Estimates, from a fitted model

Figure 3. Structure of Li2Sn, whose ML-estimated Debye temperature is 314 kelvin. Figure 3. Structure of AlBTa, whose ML-estimated Debye temperature is 699 kelvin.